Output of a DFT surrogate for possibly hypothetical materials:

crystal; theory; remark; work of separation [J/m²]
rhombohedral Bi2Se3(0001) on cubic BaS(100); ML-r2SCAN+rVV10; this method failed a lab check; 0.3
Cmcm ZrSi2(001) on Fm-3m Au(110), fit 2; ML-r2SCAN+rVV10; this method failed a lab check; 2.6
cubic Nb3Pt(111) on hexagonal MoSe2(0001); ML-r2SCAN+rVV10; this method failed a lab check; 1.6
C15 HfMo2(100) on fcc Al(111); ML-r2SCAN+rVV10; this method failed a lab check; 4.1
tetragonal InGaSb2(001) [zincblende (100)] on monoclinic TiS3(001); ML-r2SCAN+rVV10; this method failed a lab check; 0.3
cubic MgAu(110) on bcc Ta(110), fit 2; ML-r2SCAN+rVV10; this method failed a lab check; 3.1
perovskite GdGaO3(100) on β-TeO3(11-20), fit 2; ML-r2SCAN+rVV10; this method failed a lab check; 2.7
Fm-3m Ca(111) on Pmn21 Cu2MgSiSe4(010); ML-r2SCAN+rVV10; this method failed a lab check; 1.5
monoclinic Bi2O3(11-1) on wolframite InNbO4(010); ML-r2SCAN+rVV10; this method failed a lab check; 0.8
Pnma LaRhO3(100) on C2/m Sc2Si2O7(110); ML-r2SCAN+rVV10; this method failed a lab check; 1.6
rhombohedral LiPb(11-20) on L12 ScRh3(111); ML-r2SCAN+rVV10; this method failed a lab check; 2.4
cubic TiC(100) on hexagonal K3Bi(10-10); ML-r2SCAN+rVV10; this method failed a lab check; 0.5
Pm-3m RuAl(100) on P4/nmm SrTiN2(001); ML-r2SCAN+rVV10; this method failed a lab check; 2.5
hexagonal Ti2AlC(0001) on monoclinic Zn2V2O7(110); ML-r2SCAN+rVV10; this method failed a lab check; 4.4
rhombohedral Al2O3(0001) on rhombohedral KSmS2(0001); ML-r2SCAN+rVV10; this method failed a lab check; 0.7
cubic CaTe(100) on HfO2(001) (Pbca); ML-r2SCAN+rVV10; this method failed a lab check; 0.9
cubic CaO(100) on β-YSF(0001); ML-r2SCAN+rVV10; this method failed a lab check; 0.9
rock-salt KI(100) on monoclinic Cu2GeSe3(010); ML-r2SCAN+rVV10; this method failed a lab check; 0.2
cubic Bi4Si3O12(110) on tetragonal PtS(101); ML-r2SCAN+rVV10; this method failed a lab check; 0.8
α-BiTaO4(010) on hexagonal MoS2(0001); ML-r2SCAN+rVV10; this method failed a lab check; 0.3
cubic BaSe(100) on rhombohedral RbTmO2(10-14); ML-r2SCAN+rVV10; this method failed a lab check; 0.5
P63/mmc GaSe(0001) on Pnma Sn2S3(001); ML-r2SCAN+rVV10; this method failed a lab check; 0.2
orthorhombic InGaN2(100) [wurtzite (11-20)] on fluorite CaF2(110), fit 2; ML-r2SCAN+rVV10; this method failed a lab check; 0.9
tetragonal ZrO2(001) on tetragonal Cu2WS4(001); ML-r2SCAN+rVV10; this method failed a lab check; 0.3
trigonal SiO2(10-10) on trigonal Ge2As2Te5(0001); ML-r2SCAN+rVV10; this method failed a lab check; 0.8
tetragonal BiOBr(001) on cubic CrN(100); ML-r2SCAN+rVV10; this method failed a lab check; 0.5
trigonal SrZn2P2(0001) on monoclinic Gd3BiO3(100); ML-r2SCAN+rVV10; this method failed a lab check; 1.1
Fm-3m NaBr(100) on P63/mmc Mg(0001); ML-r2SCAN+rVV10; this method failed a lab check; 0.3
monoclinic Pd5B2(100) on tetragonal Co2B(110); ML-r2SCAN+rVV10; this method failed a lab check; 4.2
fcc Cu(111) on orthorhombic BaBr2(101); ML-r2SCAN+rVV10; this method failed a lab check; 0.5
P-4m2 AlInAs2(001) [zincblende (100)] on Pm-3m LaZn(110); ML-r2SCAN+rVV10; this method failed a lab check; 1.9
I41/a BaMoO4(101) on I-42d SiO2(110); ML-r2SCAN+rVV10; this method failed a lab check; 1.5